Estimates, from a fitted model

For each compound: ML-estimated Poisson's ratio ν; ML-estimated average atomic volume [Å³]
BaGd2O7Sc2: 0.27 13.94
Zr2C0.9Si0.1S: 0.22 15.51
Br4Fe2ILi: 0.30 26.9
B3LaO10Sr4: 0.30 14.17
Cu0.11Ge0.89: 0.27 19.51
Ge4Lu5 [Pnma]: 0.25 22.2
BH8CP: 0.28 9.79
B5Ca2HO10: 0.27 10.01